Values estimated by a neural network for materials that may not exist:

Crystal  Method  Remark  n-type barrier height [eV]
interface between ScRh and 6H-SiC(000-1)  ML-r2SCAN with HSE06 band edges  this method failed a lab check  1.58
interface between dinickel germanide and β-Ga2O3(001)  ML-r2SCAN with HSE06 band edges  this method failed a lab check  0.97
interface between ScZn12 and gallium nitride (0001)  ML-r2SCAN with HSE06 band edges  this method failed a lab check  1.11
interface between Zr5Ge3 and silicon(110)  ML-r2SCAN with HSE06 band edges  this method failed a lab check  0.33
interface between TiCu and silicon(111), with Te segregation  ML-r2SCAN with HSE06 band edges  this method failed a lab check  0.23
Ni3Ge on InAlAs2(001)  ML-r2SCAN with HSE06 band edges  this method failed a lab check  0.61
MgLa on InP(110)  ML-r2SCAN with HSE06 band edges  this method failed a lab check  0.18
interface between dizirconium silicide and gallium phosphide (001)  ML-r2SCAN with HSE06 band edges  this method failed a lab check  1.05
LaZn5 on Ge(111)  ML-r2SCAN with HSE06 band edges  this method failed a lab check  0.44
interface between tantalum ditelluride and zinc telluride (110)  ML-r2SCAN with HSE06 band edges  this method failed a lab check  1.44
interface between Nb2AlC and silicon(110), with Se segregation  ML-r2SCAN with HSE06 band edges  this method failed a lab check  0.22
MoIr on ZnSe(110)  ML-r2SCAN with HSE06 band edges  this method failed a lab check  0.80